{"compound": "Pd8H8CrN4NaO2Se4", "space_group": "P21/c", "method": "ML-r2SCAN meta-GGA", "r2SCAN-calculated gap in the absence of spin-orbit effects [eV]": 0.47}
{"compound": "C4H8Cl4O2Nb", "space_group": "C2/c", "method": "ML-r2SCAN meta-GGA", "r2SCAN-calculated gap in the absence of spin-orbit effects [eV]": 1.85}
{"compound": "indium arsenate (InAsO4)", "space_group": "Cmcm", "method": "ML-r2SCAN meta-GGA", "r2SCAN-calculated gap in the absence of spin-orbit effects [eV]": 2.43}
{"compound": "C18K12F3SbO3", "space_group": "P-1", "method": "ML-r2SCAN meta-GGA", "r2SCAN-calculated gap in the absence of spin-orbit effects [eV]": 2.51}
{"compound": "Ag2Cr2SiS6", "space_group": "C2/m", "method": "ML-r2SCAN meta-GGA", "r2SCAN-calculated gap in the absence of spin-orbit effects [eV]": 1.62}
{"compound": "MgAl2Se4", "space_group": "I-42m", "method": "ML-r2SCAN meta-GGA", "r2SCAN-calculated gap in the absence of spin-orbit effects [eV]": 2.66}
{"compound": "CuUO3Cl", "space_group": "Imma", "method": "ML-r2SCAN meta-GGA", "r2SCAN-calculated gap in the absence of spin-orbit effects [eV]": 0.93}
{"compound": "C15H24B2O4", "space_group": "P1", "method": "ML-r2SCAN meta-GGA", "r2SCAN-calculated gap in the absence of spin-orbit effects [eV]": 3.95}
{"compound": "Sr6S5Se", "space_group": "C2/m", "method": "ML-r2SCAN meta-GGA", "r2SCAN-calculated gap in the absence of spin-orbit effects [eV]": 2.87}
{"compound": "Tl3Ca2PaSe6", "space_group": "C2/m", "method": "ML-r2SCAN meta-GGA", "r2SCAN-calculated gap in the absence of spin-orbit effects [eV]": 1.35}
{"compound": "cesium octafluororhenate(VII) (CsReF8)", "space_group": "P4/nmm", "method": "ML-r2SCAN meta-GGA", "r2SCAN-calculated gap in the absence of spin-orbit effects [eV]": 2.32}
{"compound": "La3AlO6", "space_group": "R-3", "method": "ML-r2SCAN meta-GGA", "r2SCAN-calculated gap in the absence of spin-orbit effects [eV]": 4.38}
{"compound": "cesium tetrachloroplatinate (Cs2PtCl4)", "space_group": "P4/mmm", "method": "ML-r2SCAN meta-GGA", "r2SCAN-calculated gap in the absence of spin-orbit effects [eV]": 2.23}
{"compound": "strontium phosphide (Sr3P2)", "space_group": "Ia-3", "method": "ML-r2SCAN meta-GGA", "r2SCAN-calculated gap in the absence of spin-orbit effects [eV]": 1.68}
{"compound": "Li3Zn2NbO6", "space_group": "Fddd", "method": "ML-r2SCAN meta-GGA", "r2SCAN-calculated gap in the absence of spin-orbit effects [eV]": 3.35}
{"compound": "NaMgRhF6", "space_group": "P-31c", "method": "ML-r2SCAN meta-GGA", "r2SCAN-calculated gap in the absence of spin-orbit effects [eV]": 2.89}
{"compound": "N18H48InGa4", "space_group": "R3", "method": "ML-r2SCAN meta-GGA", "r2SCAN-calculated gap in the absence of spin-orbit effects [eV]": 3.50}
{"compound": "La3GaO6", "space_group": "Cmc21", "method": "ML-r2SCAN meta-GGA", "r2SCAN-calculated gap in the absence of spin-orbit effects [eV]": 4.48}
{"compound": "BeCaCr2O8", "space_group": "P-3m1", "method": "ML-r2SCAN meta-GGA", "r2SCAN-calculated gap in the absence of spin-orbit effects [eV]": 2.50}
{"compound": "Ag2Lu2B2TeO10", "space_group": "P21/c", "method": "ML-r2SCAN meta-GGA", "r2SCAN-calculated gap in the absence of spin-orbit effects [eV]": 2.11}
{"compound": "Cs2KLaAs2", "space_group": "Ibam", "method": "ML-r2SCAN meta-GGA", "r2SCAN-calculated gap in the absence of spin-orbit effects [eV]": 1.32}
{"compound": "BaGa2As2O7", "space_group": "R32", "method": "ML-r2SCAN meta-GGA", "r2SCAN-calculated gap in the absence of spin-orbit effects [eV]": 4.50}
{"compound": "Na4Bi2O5", "space_group": "Pnna", "method": "ML-r2SCAN meta-GGA", "r2SCAN-calculated gap in the absence of spin-orbit effects [eV]": 2.90}
{"compound": "K2LaP2S7", "space_group": "P21/c", "method": "ML-r2SCAN meta-GGA", "r2SCAN-calculated gap in the absence of spin-orbit effects [eV]": 2.83}